Bi2NiZnO6 (space group R3) by ML-HSE => electronic dielectric constant 6.92
Rb4AgCl5 (space group R3) by ML-r²SCAN => electronic part of the relative permittivity at the r²SCAN level 2.46
Mg2HgS3 (space group Fdd2) by ML-HSE => electronic dielectric constant 4.69
MgHf(BO3)2 (space group R-3) by ML-r²SCAN => electronic dielectric constant 3.28
Sr3TaO5 (space group I4/mcm) by ML-HSE => electronic dielectric constant 3.88
La3AgGeS7 (space group P63) by ML-HSE => electronic dielectric constant 6.39
PrTmO3 (space group Pnma) by ML-r²SCAN => electronic dielectric constant 4.28
BeSnN2 (space group I-42d) by ML-r²SCAN => electronic dielectric constant 6.17
Hg2Ni3WO8 (space group P6_3) by ML-HSE => electronic dielectric constant 5.00
LuTaAl5NO10 (space group Cc) by ML-HSE => electronic dielectric constant 3.56
InCu4Ge2SbS8 (space group Cm) by ML-r²SCAN => electronic dielectric constant 9.3
calcium hexafluorotitanate (CaTiF6) (space group C2/m) by ML-r²SCAN => electronic part of the relative permittivity at the r²SCAN level 2.11